ML-r²SCAN+rVV10 gives the Rh(001)/Ta3N5(110) (pseudobrookite type) interface (remark: this method failed a lab check) an ideal work of separation of 2.57 J m-2.
ML-r2SCAN meta-GGA gives strontium tetraphosphate (space group C2/c, no. 15) a hole mass of 13.3 m₀.
ML-r2SCAN meta-GGA gives the crystalline Ag3V–Al2O3 interface (remark: a learned potential made the glass; this method failed a lab check) an effective work function of 4.22 eV.
ML-r²SCAN+rVV10 predicts that Y4AsTe3 (space group Cmmm, no. 65) has a compression modulus of 69 GPa.
ML-r2SCAN meta-GGA predicts that the (10-10) surface of AlScO3 (space group P63/mmc) has an ionization potential of 6.01 eV.
ML-r²SCAN+rVV10 predicts that amorphous Al86P14 oxide (remark: a learned potential made the glass) has a density of 3.02 g/cc.
ML-r²SCAN+rVV10 predicts that a-HfO2-TiO2-P2O5 (33.7 mol% TiO2 and 8.7 mol% P2O5, balance HfO2) (remark: a learned potential made the glass) has a density of 6.47 g/cc.
ML-HSE06+SOC predicts that the interface of In0.75Al0.1875Ga0.0625P with In0.125Al0.875As0.625Sb0.375 (substrate: InP(001)) (remark: this method failed a lab check) has a CBO (second layer − the first layer) of 0.39 eV.